Estimates for ideal, clean interfaces

L12 ThRh3 (111) on a cubic TmAu (100) substrate by ML-estimated r²SCAN+rVV10 → work of separation 3.51 J/m²